Machine-learning estimates, not calculations

Crystal  Symmetry  System  Method  Result
wurtzite ZnO  -  P_Zn-Si_Zn complex  ML-estimated HSE06  defect-pair binding energy for P_Zn(+3) + Si_Zn(+2) → P_Zn–Si_Zn(+5) -2.15 eV
β-Ga2O3  -  indium replacing a gallium atom paired with phosphorus on the oxygen site  surrogate HSE06  complex binding energy, In_Ga(0) + P_O(+3) → In_Ga–P_O(+3) -0.07 eV
corundum (Al2O3)  -  P_Al-Mn_i pair  ML-estimated HSE06  binding energy of the pair in charge state -3 2.71 eV
zinc-blende GaAs  -  Ta on Ga's site next to interstitial Ni  ML-predicted HSE06  neutral binding energy 0.29 eV
ceria (CeO2)  Fm-3m  extra Na atom between lattice sites adjacent to Cl occupying one O site  estimated HSE06  binding energy (positive if they attract) (Cl_O(+1) + Na_i(+1) → Cl_O–Na_i(+2)) 0.11 eV
rutile GeO2  -  nearest-neighbor pair of a lithium atom at an interstitial site and an extra, interstitial copper atom  estimated HSE06  defect-pair binding energy for Cu_i(+1) + Li_i(+1) → Cu_i–Li_i(+2) 0 eV
β-Si3N4  -  nearest-neighbor pair of an O interstitial and K at a Si site  ML-HSE06  pair binding energy (K_Si(-2) + O_i(-2) → K_Si–O_i(-4)) -0.37 eV
zinc-blende ZnTe  -  nearest-neighbour pair of Hf at a site normally held by Zn and the Cl-on-Te substitution  ML-predicted HSE06  fixed-charge binding energy (q = -1) 0.86 eV
germanium  -  1NN complex of an interstitial F atom with one Cu atom in an interstitial position  surrogate HSE06  binding energy of the neutral pair 1.21 eV
monoclinic HfO2  -  vacancy on the O site paired with a Na atom at an interstitial site  estimated HSE06  binding energy (positive if they attract) (between neutral defects) 1.35 eV
bixbyite In2O3  -  Sc on the In site beside Ga in place of one O atom  ML-predicted HSE06  binding energy (positive if they attract) (Fermi level at mid-gap) 0.56 eV
InGaZnO4  P2/m  interstitial Na atom in the first coordination shell of one Sn atom in place of a host Ga atom, an ordered alloy  ML-estimated HSE06  stabilization energy of the pair in Sn_Ga(+1) + Na_i(+1) → Sn_Ga–Na_i(+2) -0.34 eV
HfZrO4  Pc  substitutional Be on the Hf site next to Y at a site normally held by Hf, an ordered alloy  estimated HSE06  reaction energy gain for Be_Hf(-2) + Y_Hf(-1) → Be_Hf–Y_Hf(-3) -0.05 eV
zinc-blende SiC  -  As_Si-F_Si complex  ML-predicted HSE06  charge-conserving binding energy for As_Si(+1) + F_Si(-1) → As_Si–F_Si(0) 1.2 eV
rutile SnO2  P42/mnm  W_Sn substitution paired with Zn at a Sn site  surrogate HSE06  defect-pair binding energy for W_Sn(+2) + Zn_Sn(-2) → W_Sn–Zn_Sn(0) 2.23 eV
baddeleyite (ZrO2)  -  Mn_i defect adjacent to one Ta atom in place of a host Zr atom  surrogate HSE06  binding energy (positive if they attract) (Ta_Zr(+1) + Mn_i(+4) → Ta_Zr–Mn_i(+5)) -0.58 eV
bixbyite Y2O3  -  Be at a site normally held by Y and the N-on-O substitution side by side  estimated HSE06  binding energy (Fermi level at the conduction band's bottom) -0.16 eV
C  Fd-3m  nearest-neighbour configuration of a single Li interstitial and Al occupying one C site  surrogate HSE06  binding energy (positive if they attract) (Al_C(0) + Li_i(+1) → Al_C–Li_i(+1)) 1.33 eV
c-BN  -  complex of substitutional C on the B sublattice and Ta in place of one B atom  surrogate HSE06  E_B (neutral) 1.82 eV
wurtzite AlN  -  nearest-neighbor pair of Sc substituting for Al and Mn in place of one Al atom  surrogate HSE06  pair binding energy at total charge +1 0.1 eV
hexagonal La2O3  -  Ga at a site normally held by La paired with one N atom in an interstitial position at nearest-neighbour distance  ML-HSE06  charge-conserving binding energy for Ga_La(0) + N_i(+2) → Ga_La–N_i(+2) 0.86 eV
SiGe, ordered as zinc blende (the real alloy is random)  -  Bi on Ge's site next to Se on Si's site  ML-HSE06  reaction energy gain for Bi_Ge(+1) + Se_Si(0) + e⁻ → Bi_Ge–Se_Si(0) 0.78 eV
rhombohedral LaAlO3  R-3c  Ag substituting for Al next to a single Ag atom replacing Al  ML-predicted HSE06  binding energy evaluated at the valence band's top -0.1 eV
silicon  -  1NN complex of As occupying one Si site with an extra Fe atom between lattice sites  estimated HSE06  binding energy (positive if they attract) (between neutral defects) 0.09 eV